According to ML-HSE06, La8ScInSn5Te4 (P2/m) has a predicted E_gap of 0.00 eV.

According to ML-r2SCAN+rVV10, orthorhombic Ge3 In6 Pb1 Se16 (Pnna, #52) has a predicted E_gap of 1.49 eV.

At the ML-r2SCAN+rVV10 level, rhombohedral Bi4 O4 Se1 Te1 (R3, #146) shows a K_0 of 40.0 GPa.

According to ML-r2SCAN+D3, glassy germanium-silicon-selenium-sulfur (17 at.% Ge, 35 at.% Si, 13 at.% Se and 35 at.% S) (remark: a learned potential made the glass) has a ΔE_form of -0.28 eV per atom.

According to ML-r2SCAN, a (311)-oriented cubic Si1 W2 surface (Fd-3m, #227) has a work function Φ of 4.46 eV.

At the ML-HSE06 level, a Pt-for-Al substitution (Pt_Al) in orthorhombic ordered Sc0.5Al0.5N (Pmc21, #26) (remark: further charges may be stable) shows a (0/-) CTL above the VBM of 2.08 eV.

At the ML-r2SCAN level, glassy Si25Y14.7O36.8N23.5 (remark: a learned potential made the glass) shows a predicted energy gap including band tails of 3.51 eV.

According to ML-r2SCAN+rVV10 with HSE06 band edges, Bi2O2Te(103) on top of Sr3BiN(110) has a VBO (Bi2O2Te relative to Sr3BiN) of -0.77 eV.